Machine-learning estimates

| crystal | symmetry | system | theory | remark | result |
|---|---|---|---|---|---|
| Mg6In3Ag3Bi4Te18 | R3 | - | ML-r²SCAN | - | electronic permittivity by r2SCAN 9.5 |
| SiTeI | R3m | - | ML-r2SCAN+rVV10 and HSE06 | - | static dielectric constant 9.8 |
| Al<sub>3</sub>Sr in contact with a-Al<sub>2</sub>O<sub>3</sub>, interfacial oxygen 7 nm⁻² | - | - | ML-r²SCAN | a learned potential made the glass | unrelaxed work of separation 2.32 J/m² |
| ScTh2O2S3 | I4/mmm | - | ML-r2SCAN+rVV10 | - | estimated band gap 0.00 eV |
| wurtzite-kesterite Ag<sub>2</sub>ZnSnS<sub>4</sub> | - | Ag<sub>Zn</sub>, under the most favorable growth conditions for the defect | ML-r2SCAN with HSE06 band edges | further charges may be stable | formation energy with Fermi level in mid gap 0.33 eV |
| CuSb (copper antimonide) | P6<sub>3</sub>/mmc | - | ML-r²SCAN | - | bulk modulus 91 GPa |
| Mg2SnCl8 | C2/m | - | ML-r2SCAN+U+rVV10 | - | estimated band gap 2.92 eV |
| Si0.96875Sn0.03125/Si0.65625Ge0.34375 on Si(001) | - | - | ML-HSE06 + spin-orbit coupling | this method failed a lab check | electron barrier from the first layer into the second 0.12 eV |